Crystal; Space group; System; Functional; Result
hexagonal Hf₅MgSb₃; P6₃/mcm, #193; (101̄0) surface plane; an ML model of the study of adsorption in HSE06 (starting from r2SCAN's structures); Ead of H using HSE06 -1.2 eV
tetragonal TiTa₄Mo₅; P4/mmm, #123; (102) surface plane; ML-r2SCAN+rVV10; surface energy γ 3.2 J/m2
Sr7Pa4TiF44; P1; -; ML-r2SCAN; estimated electronic band gap 2.1 eV
monoclinic Nb₄Tl₃Hg₂Se₅; P2₁/m, #11; -; ML-r2SCAN; room-temperature resistivity 134 μΩ cm